Estimated by a model fitted to DFT

formula & functional & remark & result \\
\hline
Pm-3n V3Sn(111) on P6/mmm ThNi2(0001) & ML-predicted r2SCAN+rVV10 & - & work per unit area to separate the interface into two free surfaces 5.07 J m-2 \\
cubic RuAl (100)/cubic Au (110) & ML-predicted r2SCAN+rVV10 & - & work per unit area to separate the interface into two free surfaces 3.42 J m-2 \\
cubic Cr (100)/hexagonal Ti (0001) & ML-predicted r2SCAN+rVV10 & - & work per unit area to separate the interface into two free surfaces 3.56 J m-2 \\
cubic YbIn (110)/monoclinic GdNbO$_4$ (010) & ML-predicted r2SCAN+rVV10 & this method failed a lab check: work of separation & work per unit area to separate the interface into two free surfaces 1.07 J m-2 \\
rhombohedral Sb (01-15)/orthorhombic RuAl$_2$ (101) & ML-predicted r2SCAN+rVV10 & this method failed a lab check: work of separation & work per unit area to separate the interface into two free surfaces 1.44 J m-2 \\
orthorhombic CaSnO$_3$ (001)/cubic CaF$_2$ (110) & ML-predicted r2SCAN+rVV10 & - & work per unit area to separate the interface into two free surfaces 1.07 J m-2 \\
cubic Y$_2$C$_3$ (100)/tetragonal BaMoO$_4$ (001) & ML-predicted r2SCAN+rVV10 & this method failed a lab check: work of separation & work per unit area to separate the interface into two free surfaces 1.47 J m-2 \\
Hf(0001) on LiYF4(112) (scheelite structure) & ML-predicted r2SCAN+rVV10 & this method failed a lab check: a work of adhesion's change between two substrates & reversible work per unit area to separate the interface into two free surfaces 0.88 J m-2 \\
TiSi$_2$ (111) [Fddd]/tetragonal SrS$_2$ (100) & ML-predicted r2SCAN+rVV10 & this method failed a lab check: work of separation & work per unit area to separate the interface into two free surfaces 1.54 J m-2 \\
Pb (111)–N-terminated ε-TaN-type TaN (11−21) interface & ML-predicted r2SCAN+rVV10 & this method has passed no lab check, and failed one on pairs that react & reversible work per unit area to separate the interface into two free surfaces 1.27 J m-2 \\
Pm-3m CsCl(110) on P42/mnm MgH2(110) & ML-predicted r2SCAN+rVV10 & - & work per unit area to separate the interface into two free surfaces 0.32 J m-2 \\
cubic Na$_2$S (110)/cubic ZnAl$_2$O$_4$ (110) & ML-predicted r2SCAN+rVV10 & - & work per unit area to separate the interface into two free surfaces 0.95 J m-2 \\
TaN (11-20) [P-62m]/hexagonal SrCuAs (10-10) & ML-predicted r2SCAN+rVV10 & this method failed a lab check: work of separation & work per unit area to separate the interface into two free surfaces 1.17 J m-2 \\
I4/mmm Sr3Ti2O7(001) on P42/mnm GeO2(100) & ML-predicted r2SCAN+rVV10 & - & work per unit area to separate the interface into two free surfaces 0.58 J m-2 \\
cubic Ca (100)/cubic BaNbO$_3$ (110) & ML-predicted r2SCAN+rVV10 & - & work per unit area to separate the interface into two free surfaces 1.49 J m-2 \\
Pnma BiF3(100) on P63mc MgTe(10-10) & ML-predicted r2SCAN+rVV10 & - & work per unit area to separate the interface into two free surfaces 1.12 J m-2 \\